Machine-learning estimates for materials that may not exist (not calculations).

With ML-DFT-r2SCAN, we obtain for SnZrCa₂O₆ [Fm3̄m, #225] a formation energy E_f calculated with spin–orbit coupling (SOC) of -2.96 eV/atom.
With ML-DFT-r2SCAN, we obtain for SnCoTi₂ [P4/mmm, #123] a formation energy E_f calculated with spin–orbit coupling (SOC) of -0.29 eV/atom.
With ML-DFT-r2SCAN, we obtain for Ga₃ZnAu₄Ca₂ [P4̄m2, #115] a formation energy E_f calculated with spin–orbit coupling (SOC) of -0.60 eV/atom.
Calculations on Ge₄AuGa [P4/mmm, #123] with ML-DFT-r2SCAN yield a formation energy E_f calculated with spin–orbit coupling (SOC) of 0.16 eV/atom.
With ML-DFT-r2SCAN, we obtain for RbTl2In3F12 [R-3m] a formation energy E_f calculated with spin–orbit coupling (SOC) of -2.64 eV/atom.
With ML-r2SCAN+rVV10, we obtain for La₄NTe₃ [Cmmm, #65] a formation energy E_f calculated with spin–orbit coupling (SOC) of -1.71 eV/atom.
Calculations on Zr₂AmEuO₇ [Imma, #74] with ML-DFT-r2SCAN yield a formation energy E_f calculated with spin–orbit coupling (SOC) of -3.56 eV/atom.
Calculations on RbCoMnSe3 [P21/m] with ML-DFT-r2SCAN yield a formation energy E_f calculated with spin–orbit coupling (SOC) of -0.84 eV/atom.